Estimates for ideal, clean interfaces

Fd-3m Ge(110) on R-3m SrCN2(01-12) / ML-predicted r2SCAN+rVV10 / work of separation: 0.9 J/m²
AgMg(110) on a rhenium diboride-type ReB2(11−20) substrate / ML-predicted r2SCAN+rVV10 (remark: this method has passed no lab check, and failed one on pairs that react) / work of separation: 3 J/m²
TiSi(001) on FePd(001) / ML-predicted r2SCAN+rVV10 / work of separation: 3.9 J/m²
BaSb2O6(10-11) on AlN(10-10) / ML-predicted r2SCAN+rVV10 / work of separation: 2.4 J/m²
MnPd(001) on PbCl2(100) / ML-predicted r2SCAN+rVV10 (remark: this method failed a lab check: work of separation) / work of separation: 1.1 J/m²
Re(0001) on a zircon-type YPO4(100) substrate / ML-predicted r2SCAN+rVV10 (remark: this method failed a lab check: a work of adhesion's change between two substrates) / work of separation: 0.9 J/m²
Nb3Ge(111) on VTc(111) / ML-predicted r2SCAN+rVV10 / work of separation: 5.8 J/m²
YP(100) on SmSI(0001) / ML-predicted r2SCAN+rVV10 (remark: this method failed a lab check: work of separation) / work of separation: 0.4 J/m²
CuZn(110) on B-ended HfB2(0001) (aluminium diboride structure) / ML-predicted r2SCAN+rVV10 (remark: this method has passed no lab check, and failed one on pairs that react) / work of separation: 3.4 J/m²
Pt2Si3(10-10) on Rh(111) / ML-predicted r2SCAN+rVV10 / work of separation: 3.7 J/m²
WC(10-11) on PbCl2(001) / ML-predicted r2SCAN+rVV10 (remark: this method failed a lab check: work of separation) / work of separation: 1.1 J/m²
InBr(010) on ZnIn2Te4(100) / ML-predicted r2SCAN+rVV10 / work of separation: 0.3 J/m²
Pm-3m SrHg(100) on I4/mmm SrGa4(112) / ML-predicted r2SCAN+rVV10 / work of separation: 1.3 J/m²
Hf2Si(001) on Nb2B3(010) / ML-predicted r2SCAN+rVV10 / work of separation: 4.7 J/m²
Fd-3m NdPt2(111) on P21/m Pt6Si5(001) / ML-predicted r2SCAN+rVV10 / work of separation: 3.4 J/m²
GdNbO4(010) on As2SO6(001) / ML-predicted r2SCAN+rVV10 / work of separation: 0.4 J/m²
Ta3Al2C(110) on K2S(110) / ML-predicted r2SCAN+rVV10 (remark: this method failed a lab check: work of separation) / work of separation: 1.1 J/m²
ThSe(100) on Fe(100) / ML-predicted r2SCAN+rVV10 / work of separation: 2.7 J/m²
ErAs(100) on V5Si3(100) / ML-predicted r2SCAN+rVV10 / work of separation: 2.5 J/m²
ZrB2(10-11) on Cu2SnTe3(010) / ML-predicted r2SCAN+rVV10 / work of separation: 1.7 J/m²
Pt3Sn(111) on an anti-rutile-type Ti2N(101) substrate / ML-predicted r2SCAN+rVV10 (remark: this method has passed no lab check, and failed one on pairs that react) / work of separation: 3.7 J/m²
AcH2(110) on Mg3Nb6O11(0001) / ML-predicted r2SCAN+rVV10 (remark: this method failed a lab check: work of separation) / work of separation: 1.8 J/m²
ScPd3(111) on NaCl(100) / ML-predicted r2SCAN+rVV10 (remark: this method failed a lab check: work of separation) / work of separation: 0.6 J/m²
NaCl(110) on Ca4Sb2O(001) / ML-predicted r2SCAN+rVV10 / work of separation: 0.4 J/m²
cubic C(110) on ZnTe(110) / ML-predicted r2SCAN+rVV10 / work of separation: 1.6 J/m²
Ir(001) on a N-terminated ε-Fe2N-type Ta2N(0001) substrate / ML-predicted r2SCAN+rVV10 (remark: this method has passed no lab check, and failed one on pairs that react) / work of separation: 3.4 J/m²
P63mc ZnO(0001)B on Fm-3m HgF2(111) / ML-predicted r2SCAN+rVV10 / work of separation: 1.9 J/m²
Nb5Si3(110) on V3Sb(110) / ML-predicted r2SCAN+rVV10 / work of separation: 5 J/m²
CoSi2(110) on HfRu(110) / ML-predicted r2SCAN+rVV10 / work of separation: 4.1 J/m²
Ni3Si(100) on Ti2C(100) / ML-predicted r2SCAN+rVV10 / work of separation: 4.4 J/m²
TaN(11-20) [P-6m2] on TaO2(100) / ML-predicted r2SCAN+rVV10 / work of separation: 3.3 J/m²
Pm-3n Nb3Au(111) on P6422 TaSi2(0001) / ML-predicted r2SCAN+rVV10 / work of separation: 4 J/m²